These calculated values have been blurred a little, so none is exact.

The segregation energy from bulk Si obtained with approximate r2SCAN meta-GGA for Cl as an interstitial at the interface of Si0.5Ge0.5 on Si(111) (0.65×10¹⁴ per cm²) (remark: the alloy is an ordered stand-in) is -0.4 eV.
[approximate HSE06 hybrid DFT] The segregation energy from bulk Ge for Pb in place of Ge or Si at the interface of Ge on Si(111) (1.95×10¹⁴ per cm²) is about -0.12 eV.
Approximate r2SCAN meta-GGA segregation energy E_seg from the Si0.25Ge0.75 interior for Tl in place of Ge or Si at the interface of Ge on Si0.25Ge0.75(001) (1.59×10¹⁴ per cm²) (remark: the alloy is an ordered stand-in): -0.18 eV.
Modelling an interstitial Cu atom at the Si0.5Ge0.5-on-Ge(001) interface (1.55×10¹⁴ per cm²) (remark: another sort of site lies lower; the alloy is an ordered stand-in) with approximate HSE06 hybrid DFT, one finds that the segregation energy from bulk Ge is about -0.29 eV.
Our approximate r2SCAN meta-GGA estimate of the segregation energy E_seg from the In0.5Ga0.5P interior for substitutional Zn on the Al, Ga or In site at the In0.5Al0.5P/In0.5Ga0.5P(001) heterointerface (0.78×10¹⁴ per cm²) is about 0.09 eV.
Going by approximate r2SCAN meta-GGA, the segregation energy E_seg from the Al0.25Ga0.75N interior for Be_Al or Be_Ga at the Al0.25Ga0.75N/GaN(0001) interface (0.95×10¹⁴ per cm²) should be about -0.15 eV.
For the segregation energy from bulk Ge for Sn substituting for Ge or Si at the Ge/Si(111) heterointerface (1.95×10¹⁴ per cm²), the approximate HSE06 hybrid DFT value is -0.01 eV.
Approximate r2SCAN meta-GGA puts the segregation energy E_seg from the Si0.25Ge0.75 interior for Ge on (001)-oriented Si0.25Ge0.75 with P occupying Ge or Si lattice sites at the interface (0.79×10¹⁴ per cm²) (remark: the alloy is an ordered stand-in) at about -0.04 eV.
Here the segregation energy from bulk Si for F as an interstitial at the interface of GaP on Si(001) (1.69×10¹⁴ per cm²) is given by approximate r2SCAN meta-GGA as -0.49 eV.
Entry for substitutional Ge on the Al, Ga or In site at the In0.5Al0.5As/In0.5Ga0.5As(001) heterointerface (1.44×10¹⁴ per cm²): approximate HSE06 hybrid DFT segregation energy E_seg from the In0.5Ga0.5As interior = 0.05 eV.
If you need the segregation energy from bulk Ge for Se substituting for Ge or Si at the Ge/Si(110) heterointerface (0.8×10¹⁴ per cm²), approximate r2SCAN meta-GGA gives 0.09 eV.
The segregation energy from bulk Si that approximate HSE06 hybrid DFT assigns to O as an interstitial at the interface of Si0.75Ge0.25 on Si(110) (1.19×10¹⁴ per cm²) (remark: the alloy is an ordered stand-in) is -0.12 eV.
For an interstitial Br atom at the Si0.5Ge0.5-on-Ge(001) interface (1.55×10¹⁴ per cm²) (remark: the alloy is an ordered stand-in), the segregation energy from bulk Ge expected from approximate HSE06 hybrid DFT is about -0.11 eV.
For a system consisting of Fe_Ga or Fe_In at the In0.25Ga0.75As/GaAs(001) interface (1.56×10¹⁴ per cm²), the approximate r2SCAN meta-GGA segregation energy E_seg from the In0.25Ga0.75As interior is about 0.03 eV.
Note that the approximate r2SCAN meta-GGA segregation energy E_seg from the In0.5Ga0.5As interior for H_i at the In0.5Al0.5As/In0.5Ga0.5As(001) heterointerface (1.44×10¹⁴ per cm²) is -0.01 eV.
If approximate HSE06 hybrid DFT is used for B_Ga or B_In at the In0.25Ga0.75As/GaAs(001) interface (1.56×10¹⁴ per cm²), the resulting segregation energy E_seg from the In0.25Ga0.75As interior is about 0.04 eV.
Modelling the Ge/Si(110) heterojunction with F incorporated interstitially at the interface (1.59×10¹⁴ per cm²) with approximate HSE06 hybrid DFT, one finds that the segregation energy from bulk Ge is -0.07 eV.
